Estimates, from a fitted model

# ML-estimated formation enthalpy per atom [eV/atom]; ML-estimated melting point [K]
Ga1 N2: -0.08 1391
Ga2 Zn11 (Pm-3, No. 200): -0.05 626
C9 Cr6 Ge1 Sm6 Ti1: -0.46 1967
Ba1 K2 O2: -1.9 1342
Ga7 O10: -2.3 2064
Ag3 Cu8: 0.03 1175
Mn2 Ni3 (Cmcm, No. 63): -0.16 1471
GaF5: -1.9 386
Ce₀.₉₁Eu₀.₀₉O₁.₉₂₅: -3.8 2689
Ga1 H5 Sr1: -0.27 687
Na₀.₉₈Li₀.₀₂Tl: -0.19 570
Ti0.8Ta0.2: -0.01 1767
Ga3 In1 Te6: -0.51 997
Fe3 Yb1: -0.05 1439
Gd2W3O12: -2.7 1508
K3 Mo1 N3: -0.48 1005